Properties predicted by machine learning (not first-principles results):

* MgSnAs2 in P-4m2, neutral As vacancy, As-rich: ML-r2SCAN+rVV10 ΔE<sub>f</sub> 2.22 eV
* LuAg2In in Fm-3m, neutral In vacancy, In-rich: ML-PBEsol ΔE<sub>f</sub> 2.23 eV
* HfCuGe in I4/mmm, neutral Cu vacancy, Cu-rich: ML-r²SCAN ΔE<sub>f</sub> 1.10 eV
* cubic Ac<sub>3</sub>Al<sub>4</sub>O<sub>12</sub> in Im-3m, neutral missing oxygen atom, O-rich regime: ML-r²SCAN ΔE<sub>f</sub> -0.41 eV
* MgIrSi in Pnma, neutral Mg vacancy, Mg-rich: ML-r²SCAN ΔE<sub>f</sub> 2.11 eV
* Y2PdPt4Al3 in P-4m2, neutral Al vacancy, Al-rich: ML-r²SCAN ΔE<sub>f</sub> 2.37 eV
* tetragonal Ti<sub>6</sub>CS<sub>2</sub> in P4<sub>2</sub>/mnm, neutral missing sulfur atom, S-rich regime: ML-r²SCAN ΔE<sub>f</sub> 4.46 eV
* orthorhombic AgMnSnSe<sub>4</sub> in Imma, neutral missing silver atom, Ag-rich regime: ML-r²SCAN ΔE<sub>f</sub> 0.88 eV